Surrogate-model predictions

ML-predicted r2SCAN+rVV10 predicts that a Na2O(111)/Pd3P2S8(0001) stack has a work per unit area to separate the interface into two free surfaces of 0.31 J/m².